According to ML-r²SCAN+rVV10 shifted to the HSE06 gap, In10BaRbAs8P3 (P2/m, monoclinic) has a refractive index along the c axis at 589 nm of 3.7.
At the ML-r²SCAN+rVV10 shifted to the HSE06 gap level, Cs2CuBr4 (P4/mmm) shows a refractive index along the c axis at 589 nm of 1.8.
At the ML-r²SCAN+rVV10 shifted to the HSE06 gap level, Y3InS6 (Cmc21) shows a refractive index along the c axis at 589 nm of 2.6.
At the ML-r²SCAN shifted to the HSE06 gap level, potassium yttrium tungstate (Pbcn, orthorhombic) shows a refractive index along the c axis at 589 nm of 2.0.